Machine-learning estimates, not calculations

When the Sr–Si complex (SrHf–SiO) in monoclinic HfO2 is calculated with ML-predicted HSE06 (remark: shallow levels aren't counted), the transition level below conduction band (+4/+2) is 3.27 eV.
When the Ta–As complex (TaGa–AsO) in InGaZnO4 [P2/m] (long-range-ordered alloy) is calculated with ML-predicted HSE06, the binding energy (positive if they attract) (As_O(0) + Ta_Ga(+2) → As_O–Ta_Ga(+2)) is 0.16 eV.
When the B–Al complex (BSi–AlHf) in HfSiO4 [I41/amd] is calculated with ML-HSE06 (remark: shallow levels aren't counted), the transition level above valence band (0/-1) is 1.6 eV.
We ran ML-predicted HSE06 on N on O's site next to interstitial vanadium (V, which isn't a vacancy) in α-Al2O3 [R-3c] (remark: shallow levels aren't counted) and found that its transition level above valence band (+1/0) is 5.01 eV.
We ran ML-predicted HSE06 on Be on Mo's site next to Ca on Mo's site in 2H-MoS2 [P63/mmc] and found that its binding energy (positive if they attract) (Be_Mo(0) + Ca_Mo(0) → Be_Mo–Ca_Mo(0)) is 1.77 eV.
When Br(i) migration in Y3Al5O12 [Ia-3d] (garnet, charge state +1) is calculated with surrogate HSE06, the migration barrier is 1.14 eV.
When interstitial Co next to interstitial Ni in BN [F-43m] is calculated with estimated HSE06 (remark: shallow levels aren't counted), the transition level above valence band (0/-1) is 4.74 eV.
We ran surrogate r2SCAN on H migration by the vacancy mechanism in C [Fd-3m] (diamond-cubic, on C's site, paired with a vacancy of C, charge -1) and found that its migration barrier is 4.07 eV.
When the N–Y complex (N(i)–Y(Si)) in β-Si3N4 is calculated with ML-predicted HSE06 (remark: shallow levels aren't counted), the transition level above valence band (+2/+1) is 0.48 eV.
We ran ML-predicted HSE06 on the Sr–C complex (SrBe–CO) in bromellite (BeO) (remark: shallow levels aren't counted) and found that its transition level above valence band (+4/+3) is 1.16 eV.
When the H–Ga complex (H(i)–Ga(Hf)) in HfZrO4 [Pc] (long-range-ordered alloy) is calculated with ML-predicted HSE06, the binding energy (positive if they attract) (Ga_Hf(-1) + H_i(-1) → Ga_Hf–H_i(-2)) is 0.17 eV.
We ran ML-HSE06 on the Zr–Fe complex (ZrSc–FeSc) in C-type Sc2O3 (remark: shallow levels aren't counted) and found that its transition level below conduction band (+1/0) is 2.77 eV.
When diffusion of N-site Mn via N vacancies in ZrN [Fm-3m] (rock-salt) is calculated with ML-estimated r2SCAN, the migration barrier is 3.81 eV.
We ran ML-predicted HSE06 on the Y–Fe complex (YTi–FeTi) in rutile (TiO2) and found that its binding energy (positive if they attract) (Fe_Ti(-1) + Y_Ti(-1) → Fe_Ti–Y_Ti(-2)) is -0.01 eV.
We ran surrogate r2SCAN on F(i) migration in InGaAs2 [P-4m2] (ordered zinc-blende, charge state +1) and found that its migration barrier is 1.01 eV.
We ran ML-predicted HSE06 on the Co–F complex (Co(i)–F(O)) in β-Ga2O3 and found that its binding energy (positive if they attract) (F_O(+1) + Co_i(+1) + 2 e⁻ → F_O–Co_i(0)) is -0.27 eV.
We ran estimated HSE06 on the Fe–Bi complex (Fe(i)–Bi(Si)) in Si-I (remark: shallow levels aren't counted) and found that its transition level above valence band (+2/+1) is 0.33 eV.
When Hf on Zn's site next to Ti on Zn's site in ZnTe [F-43m] is calculated with ML-estimated HSE06, the binding energy (positive if they attract) (Hf_Zn(+1) + Ti_Zn(0) → Hf_Zn–Ti_Zn(+1)) is 0.26 eV.
When the Cu–vacancy complex (Cu(i)–Va(Si)) in α-quartz SiO2 is calculated with ML-predicted HSE06, the binding energy (positive if they attract) (v_Si(-4) + Cu_i(+1) → v_Si–Cu_i(-3)) is 5.4 eV.
We ran ML-HSE06 on Mo on La's site next to Sb on Al's site in rhombohedral LaAlO3 [R-3c] and found that its binding energy (positive if they attract) (Mo_La(+2) + Sb_Al(+2) → Mo_La–Sb_Al(+4)) is -0.32 eV.
When P on C's site next to Ti on C's site in 4H-SiC [P63mc] is calculated with ML-predicted HSE06 (remark: shallow levels aren't counted), the transition level below conduction band (+2/+1) is 2.55 eV.
We ran ML-estimated HSE06 on the S–Ni complex (SN–NiGa) in wurtzite GaN [P63mc] and found that its binding energy (positive if they attract) (Ni_Ga(0) + S_N(+1) → Ni_Ga–S_N(+1)) is 0.42 eV.
We ran ML-estimated HSE06 on W(i) migration in GeO2 [P3121] (α-quartz, charge state +3) and found that its migration barrier is 1.48 eV.
We ran ML-HSE06 on the N–Al complex (N(i)–Al(i)) in wurtzite AlN [P63mc] (remark: shallow levels aren't counted) and found that its transition level above valence band (+3/+2) is 0.04 eV.